These notes report only estimates from a machine-learned model of what the named methods would give, not calculations or measurements. Some random noise has been added.

The ML-HSE06 value of the binding energy for polar orthorhombic HfO2 with F occupying one O site sitting right next to Se occupying one O site (remark: all defects neutral) is -0.37 eV.
Using ML-r2SCAN, we find that the segregation energy (energy change on moving the dopant from inside the semiconductor to its most stable interface site) for an extra Cr atom between lattice sites at the interface between ScGe and Si(001) (remark: an idealized interface) is -2.0 eV.
In the case of the vacancy-dopant cluster Sn2Te2V in Ge, the total binding energy (fully separated minus clustered, neutral charge states throughout) from ML-HSE06 is 5.32 eV.
Entry for Na(110) on ZrO2(111) (baddeleyite structure) with 10.1 atoms/nm² of Al trapped beneath the film (remark: not checked against measurements): ML-r2SCAN relaxed work of separation (cost per unit area of detaching the film, with the impurity on the more favourable face) = 0.82 J/m2.
The value we adopt for the ML-r2SCAN relaxed work of adhesion of the Bi(0001)/rock salt-type MgO(001) junction incorporating 3.8e14 atoms/cm² of O (remark: not checked against measurements) is 0.2 J/m2.
For reference, the ML-r2SCAN+rVV10 relaxed separation work (lower of the values for leaving the impurity on the film or on the substrate) for Sr(001)/SnO(001) (litharge structure) with 13.9 atoms of Cr per square nanometre between film and substrate (remark: this method failed a lab check: a work of adhesion's change between two substrates) is 0.7 J/m².
When an interstitial Fe atom bound to a monovacancy with two Mg substituted in its first shell in germanium is treated with ML-HSE06, the trap binding energy (last interstitial only, all species neutral, positive if trapped) is 1.9 eV.
The ML-HSE06 functional places the binding energy for a defect pair in SrTiO3 with the Sb-on-Sr substitution next to the Sr vacancy (remark: all defects neutral) at 2.9 eV.
